Properties predicted by machine learning for materials that may not exist

1. NbAu2 on a BeTe(001) substrate: ML-DFT-r2SCAN interface energy 1.18 J/m²
2. rock salt-type NaF(001) covered by Ca(001): ML-r2SCAN+rVV10 (remark: this method failed a lab check) work of separation 0.27 J/m²